crystal & space group & case & method & valence band maximum below the vacuum level [eV] \\
\hline
KV(BI3)2 & No. 148 & (0001) slab & ML-r²SCAN & 5.0 \\